These calculated values have been blurred a little, so none is exact

crystal & symmetry & case & theory & remark & result \\
\hline
monoclinic ZrO2 & - & yttrium substituting for zirconium beside a silicon atom occupying a zirconium site & approximate HSE06 & the host may rearrange around Si_Zr–Y_Zr(+1) & binding energy of the complex formed via Si_Zr(+1) + Y_Zr(0) → Si_Zr–Y_Zr(+1) 0.82 eV \\
ferroelectric orthorhombic HfO2 & - & nearest-neighbor pair of silicon substituting for hafnium and a carbon atom occupying an oxygen site & approximate HSE06 & some electrons of C_O–Si_Hf(-4) may be the host's own & charge-conserving binding energy for C_O(-2) + Si_Hf(-2) → C_O–Si_Hf(-4) 0.02 eV \\
hexagonal La2O3 & - & aluminum atom occupying a lanthanum site next to hafnium substituting for lanthanum & approximate HSE06 & the host may rearrange around Al_La–Hf_La(+2) & energy lowering upon pairing, Al_La(+1) + Hf_La(+1) → Al_La–Hf_La(+2) 0.17 eV \\
2H-MoS2 & P63/mmc & substitutional Se on the S sublattice beside F replacing a S atom & approximate HSE06 & - & Fermi-level-dependent binding energy at the valence band's top 0.19 eV \\
diamond-cubic Ge & - & P atom occupying a Ge site next to a missing Ge atom & approximate HSE06 & - & fixed-charge binding energy (q = -2) 1.1 eV \\
wurtzite GaN & P63mc & P_N-V_N complex & approximate HSE06 & - & reaction energy gain for P_N(0) + v_N(+1) → P_N–v_N(+1) 0.58 eV \\
h-BN & - & complex of B at a N site and O on the N site & approximate HSE06 & - & neutral complex dissociation energy 3.16 eV \\
cubic Y2O3 & - & Al occupying one Y site paired with a vacant O site at nearest-neighbour distance & approximate HSE06 & - & energy gain upon Al_Y(-1) + v_O(0) → Al_Y–v_O(-1) 0.13 eV \\
HfZrO4 & Pc & empty O lattice site paired with the W-on-Hf substitution at nearest-neighbour distance, an ordered alloy & approximate HSE06 & - & stabilization energy of the pair in W_Hf(0) + v_O(+2) → W_Hf–v_O(+2) 0.66 eV \\
4H-SiC & - & interstitial O atom with one As atom in place of a host Si atom as its nearest neighbour & approximate HSE06 & - & neutral binding energy 0.46 eV \\
α-Al2O3 & - & nearest-neighbour configuration of an extra H atom between lattice sites and C on the Al sublattice & approximate HSE06 & C_Al–H_i(-2) has rearranged away from the named sites & binding energy of the pair in charge state -2 3.62 eV \\
2H-AlN & - & vacancy left by a missing N atom adjacent to a single Al vacancy & approximate HSE06 & v_Al can rearrange into a lower defect & energy gain upon v_Al(0) + v_N(+1) → v_Al–v_N(+1) 2.46 eV \\